Machine-learning estimates, not calculations

hexagonal Ti2GaC(0001) with an orthorhombic Mo2C(010) overlayer by surrogate r2SCAN+rVV10 => work of separation 4.8 J/m²
tetragonal Li2CN2(101) with an oP10-CrB4(001) overlayer by surrogate r2SCAN+rVV10 (remark: this method failed a lab check: work of separation) => work of separation 0.9 J/m²
orthorhombic RuB2(110) with a cubic YP(100) overlayer by surrogate r2SCAN+rVV10 => work of separation 1.9 J/m²
Pnma Ir2Si(010) on F-43m CdSe(110) by surrogate r2SCAN+rVV10 (remark: this method failed a lab check: work of separation) => work of separation 1.3 J/m²
face-centered cubic Pt(111) with an orthorhombic IrGe(011) overlayer by surrogate r2SCAN+rVV10 => work of separation 3.2 J/m²
orthorhombic Rb2S3(100) with a tetragonal ZnP2(001) overlayer by surrogate r2SCAN+rVV10 => work of separation 0.5 J/m²
cubic RbI(100) with a cubic Nb3Sn(110) overlayer by surrogate r2SCAN+rVV10 (remark: this method failed a lab check: work of separation) => work of separation 0.6 J/m²
Mo(110)/TiAl-terminated antiperovskite-type Ti3AlN(001) interface by surrogate r2SCAN+rVV10 (remark: this method has passed no lab check, and failed one on pairs that react) => work of separation 3.9 J/m²
P4/mbm YB4(100) on Im-3m Na(110) by surrogate r2SCAN+rVV10 => work of separation 1.4 J/m²
tetragonal Ta5Ge3(110) with a cubic Nb3Pt(110) overlayer by surrogate r2SCAN+rVV10 => work of separation 5.1 J/m²
body-centered cubic Li(111) with a tetragonal VNi3(001) overlayer by surrogate r2SCAN+rVV10 => work of separation 2.5 J/m²
rhombohedral MnTiO3(0001) with a body-centered cubic W(111) overlayer by surrogate r2SCAN+rVV10 (remark: this method failed a lab check: work of separation) => work of separation 2.2 J/m²
Pnma CaZrO3(010) on F-43m ZnSe(110) by surrogate r2SCAN+rVV10 => work of separation 0.9 J/m²
Fm-3m Co(100) on R-3m RbLuSe2(10-14) by surrogate r2SCAN+rVV10 (remark: this method failed a lab check: work of separation) => work of separation 1 J/m²
Co(0001) on MoO2(−101) (tugarinovite structure) by surrogate r2SCAN+rVV10 (remark: this method has passed no lab check, and failed one on pairs that react) => work of separation 2 J/m²
half-Heusler NbFeSb(110) with a rhombohedral PdCoO2(01-12) overlayer by surrogate r2SCAN+rVV10 (remark: this method failed a lab check: work of separation) => work of separation 2.9 J/m²